Surrogate-model predictions

Q: What does surrogate r2SCAN give for Co_i migration in zinc-blende cadmium telluride (q=+3)?
A: The migration barrier is 0.72 eV.

Q: What does surrogate HSE06 give for Mn_i migration in rock-salt magnesium oxide (q=0)?
A: The migration barrier is 0.25 eV.

Task: estimate the ML-estimated r2SCAN result for Ni migration by the interstitial mechanism in Cu2O (space group Pn-3m) (cuprite, charge +2).
Answer: migration barrier 0.78 eV

Task: estimate the ML-predicted r2SCAN result for Ru migration by the interstitial mechanism in InP (space group F-43m) (zinc-blende, charge +2).
Answer: migration barrier 1.37 eV

Task: estimate the ML-estimated r2SCAN result for N_i migration in 4H-silicon carbide (q=+3).
Answer: migration barrier 1.74 eV

Task: estimate the ML-r2SCAN result for diffusion of the Be_B-Vac_B complex in zinc-blende boron arsenide (q=-2).
Answer: migration barrier 3.27 eV

Task: estimate the estimated r2SCAN result for diffusion of the O_C-Vac_C complex in diamond-cubic carbon (q=+2).
Answer: migration barrier 6.35 eV

Q: What does ML-predicted r2SCAN give for diffusion of the Ge_Zn-Vac_Zn complex in zinc-blende ZnTe (q=-2)?
A: The migration barrier is 1.57 eV.

Q: What does estimated r2SCAN give for diffusion of the N_O-Vac_O complex in monoclinic hafnium oxide (q=+1)?
A: The migration barrier is 2.27 eV.

Task: estimate the ML-predicted r2SCAN result for diffusion of the Ge_Ga-Vac_Ga complex in zinc-blende gallium antimonide (q=0).
Answer: migration barrier 1.55 eV

Task: estimate the ML-estimated r2SCAN result for F_i migration in θ-alumina (q=+1).
Answer: migration barrier 1.35 eV

Q: What does estimated r2SCAN give for Ti_i migration in zinc-blende ZnS (q=+4)?
A: The migration barrier is 2 eV.